Machine-learning estimates, not calculations

α-quartz SiO2, first-neighbour pair formed by the Fe_Si substitutional defect and one F atom in an interstitial position
functional: ML-predicted HSE06
remark: shallow levels aren't counted
thermodynamic charge transition level (-1/-2) from the valence band: 4.19 eV

θ-Al2O3, Mn_i defect next to a single Cr interstitial
functional: surrogate HSE06
remark: shallow levels aren't counted
+2/+1 charge-state transition energy above the VBM: 3.64 eV

4H-SiC (P63mc), C on Si's site next to vanadium (V, which isn't a vacancy) on C's site
functional: ML-hybrid DFT (HSE06)
remark: shallow levels aren't counted
transition level above valence band (0/-1): 2.6 eV